orthorhombic Pd<sub>3</sub>Te<sub>2</sub>(010) on orthorhombic CaBr<sub>2</sub>(110)
functional: ML-r2SCAN+rVV10 with HSE06 band edges
remark: this method failed a lab check
E<sub>c</sub> − E<sub>F</sub> at the interface: 2.8 eV

Imm2 Cu2SnTe3(101) on P-4m2 InGaP2(100) [zincblende (110)]
functional: ML-r2SCAN+rVV10 with HSE06 band edges
remark: this method failed a lab check
E<sub>c</sub> − E<sub>F</sub> at the interface: 1.0 eV

δ-TaNi<sub>3</sub>(010) on tetragonal Zr<sub>3</sub>GeO<sub>8</sub>(001)
functional: ML-r2SCAN+rVV10 with HSE06 band edges
remark: this method failed a lab check
E<sub>c</sub> − E<sub>F</sub> at the interface: 1.5 eV

orthorhombic CaAg(001) on tetragonal CdAs<sub>2</sub>(100)
functional: ML-r2SCAN+rVV10 with HSE06 band edges
remark: this method failed a lab check
E<sub>c</sub> − E<sub>F</sub> at the interface: 0.0 eV

cubic MgAg(100) on orthorhombic AlGaN<sub>2</sub>(100) [wurtzite (11-20)], coincidence cell 2
functional: ML-r2SCAN+rVV10 with HSE06 band edges
remark: this method failed a lab check
E<sub>c</sub> − E<sub>F</sub> at the interface: 1.9 eV

orthorhombic Ni<sub>2</sub>Si(100) on α-SrTa<sub>2</sub>O<sub>6</sub>(100)
functional: ML-r2SCAN+rVV10 with HSE06 band edges
remark: this method failed a lab check
E<sub>c</sub> − E<sub>F</sub> at the interface: 0.4 eV

face-centered cubic Pd(100) on cubic ScNiSb(110)
functional: ML-r2SCAN+rVV10 with HSE06 band edges
remark: this method failed a lab check
E<sub>c</sub> − E<sub>F</sub> at the interface: 0.3 eV

face-centered cubic Pt(110) on B3 AlSb(110)
functional: ML-r2SCAN+rVV10 with HSE06 band edges
remark: this method failed a lab check
E<sub>c</sub> − E<sub>F</sub> at the interface: 1.0 eV

Pm-3n Nb3Pt(100) on Pm-3m BaSnO3(100)
functional: ML-r2SCAN+rVV10 with HSE06 band edges
remark: this method failed a lab check
E<sub>c</sub> − E<sub>F</sub> at the interface: -0.7 eV

orthorhombic SrSn(010) on rhombohedral YOF(0001)
functional: ML-r2SCAN+rVV10 with HSE06 band edges
remark: this method failed a lab check
E<sub>c</sub> − E<sub>F</sub> at the interface: 0.7 eV

L12 NbRh<sub>3</sub>(110) on tetragonal BaTiO<sub>3</sub>(110)
functional: ML-r2SCAN+rVV10 with HSE06 band edges
remark: this method failed a lab check
E<sub>c</sub> − E<sub>F</sub> at the interface: 0.1 eV

hexagonal La(0001) on rhombohedral GeTe(11-20)
functional: ML-r2SCAN+rVV10 with HSE06 band edges
remark: this method failed a lab check
E<sub>c</sub> − E<sub>F</sub> at the interface: 0.4 eV

trigonal Sb<sub>2</sub>Te(0001) on orthorhombic perovskite KNbO<sub>3</sub>(010)
functional: ML-r2SCAN+rVV10 with HSE06 band edges
remark: this method failed a lab check
E<sub>c</sub> − E<sub>F</sub> at the interface: 0.2 eV

cubic Fe(110) on hexagonal InGaO<sub>3</sub>(0001)
functional: ML-r2SCAN+rVV10 with HSE06 band edges
remark: this method failed a lab check
E<sub>c</sub> − E<sub>F</sub> at the interface: 0.0 eV

MgCu2-type YPt<sub>2</sub>(110) on orthorhombic MgGeN<sub>2</sub>(120)
functional: ML-r2SCAN+rVV10 with HSE06 band edges
remark: this method failed a lab check
E<sub>c</sub> − E<sub>F</sub> at the interface: 1.9 eV

bct In(101) on tetragonal HgCdTe<sub>2</sub>(001) [zincblende (100)]
functional: ML-r2SCAN+rVV10 with HSE06 band edges
remark: this method failed a lab check
E<sub>c</sub> − E<sub>F</sub> at the interface: -0.2 eV

tetragonal Ta<sub>5</sub>Si<sub>3</sub>(110) on hexagonal InGaO<sub>3</sub>(0001)
functional: ML-r2SCAN+rVV10 with HSE06 band edges
remark: this method failed a lab check
E<sub>c</sub> − E<sub>F</sub> at the interface: -0.3 eV

face-centered cubic Au(111) on tetragonal InGaAs<sub>2</sub>(100) [zincblende (110)]
functional: ML-r2SCAN+rVV10 with HSE06 band edges
remark: this method failed a lab check
E<sub>c</sub> − E<sub>F</sub> at the interface: 0.1 eV

monoclinic Ta<sub>6</sub>S(10-1) on orthorhombic Bi<sub>2</sub>TeO<sub>5</sub>(100)
functional: ML-r2SCAN+rVV10 with HSE06 band edges
remark: this method failed a lab check
E<sub>c</sub> − E<sub>F</sub> at the interface: 1.1 eV

tetragonal Mo<sub>2</sub>B(101) on palmierite-type Ba<sub>3</sub>V<sub>2</sub>O<sub>8</sub>(01-12)
functional: ML-r2SCAN+rVV10 with HSE06 band edges
remark: this method failed a lab check
E<sub>c</sub> − E<sub>F</sub> at the interface: 1.0 eV

3C-Ag(100) on tetragonal AlGaAs<sub>2</sub>(112) [zincblende (110)]
functional: ML-r2SCAN+rVV10 with HSE06 band edges
remark: this method failed a lab check
E<sub>c</sub> − E<sub>F</sub> at the interface: 1.0 eV

TiSi<sub>2</sub>(010) (Cmcm) on trigonal GaPO<sub>4</sub>(10-10)
functional: ML-r2SCAN+rVV10 with HSE06 band edges
remark: this method failed a lab check
E<sub>c</sub> − E<sub>F</sub> at the interface: 0.7 eV

rhombohedral Pt<sub>3</sub>Te<sub>4</sub>(0001) on rhombohedral TiNb<sub>3</sub>O<sub>6</sub>(10-11)
functional: ML-r2SCAN+rVV10 with HSE06 band edges
remark: this method failed a lab check
E<sub>c</sub> − E<sub>F</sub> at the interface: 0.8 eV

fcc Cu(100) on monoclinic Ba<sub>2</sub>Bi<sub>2</sub>O<sub>5</sub>(011)
functional: ML-r2SCAN+rVV10 with HSE06 band edges
remark: this method failed a lab check
E<sub>c</sub> − E<sub>F</sub> at the interface: 0.8 eV